Th2ZrMoS6O3 (I41/amd) by ML-r2SCAN0, of the electrons alone, at long wavelengths → n 2.54
HfGa2Cu2Se3S3 (#2) by ML-r2SCAN → energy of formation including the spin-orbit interaction -0.86 eV atom⁻¹
Hf3HgN (#63) by ML-r2SCAN → resistivity × MFP along the best axis 9.7 ×10⁻¹⁶ Ω m²
RbIn(SO4)2 (#12) by ML-r2SCAN shifted to the HSE06 gap → 589 nm birefringence 0.0215
SnNb(PO4)3 (#161) by ML-r2SCAN → c-axis hole mass mh,c 4.9 mₑ
Rb2ICl (#123) by ML-r2SCAN+rVV10 → estimated band gap including spin-orbit coupling 4.29 eV
Ni5ZnRh3Ge (R3m) by ML-r2SCAN → modulus of elasticity 219 GPa
Cs2Ta3Br9 (#12) by ML-r2SCAN+rVV10 → B/G 1.93
Ca3RhIn3Ge2 (#189) by ML-r2SCAN → volume-specific absorption cross-section σ_abs/V of a small sphere in H₂O (700–1350 nm) 5.26 μm²/μm³
TmScSi (P-3m1) by ML-r2SCAN → Poisson's ratio (μ) 0.234
CrB-type manganese monoboride by ML-r2SCAN → bare Drude plasma energy 3.87 eV
InNi9Pd2Pt7Rh2 (P2) by ML-r2SCAN → lightness (L*) 85.2
Zr5Ru4Ag (#123) by ML-r2SCAN → Fermi-level density of states 0.407 per eV per atom
LaCeIn4Br2 (Cmmm) by ML-r2SCAN → resistivity × MFP along the best axis 22.0 ×10⁻¹⁶ Ω m²
BaAl2Ag2Ge2Te5S (P1) by ML-r2SCAN+rVV10 → estimated band gap volume deformation potential 2.10 eV
Ac4SnCl2S (#74) by ML-r2SCAN+rVV10 → width of the hyperbolic region 0.000 eV